Estimates, from a fitted model

# ML-estimated band gap [eV]; ML-estimated formation enthalpy [eV/atom]
CsTl0.126Rb0.774Cl3 | 2.83 -1.84
Bi2Te2.95Se0.05 | 0.18 -0.16
NdGe6N9 | 2.96 -0.40
KBiSO | 1.70 -1.17
Tb4InSbS9 | 2.06 -1.71
Rb2AuBr1.25Cl3.75O15 | 3.17 -0.42
Sr2LaClO3 | 4.99 -3.32
K2CdSi3Se8 | 2.79 -0.87